According to ML-r²SCAN, a (21-1)-oriented surface of ZnAs2Cl2 (space group #10) (from the bulk band edges) has an ionization energy of 5.74 eV.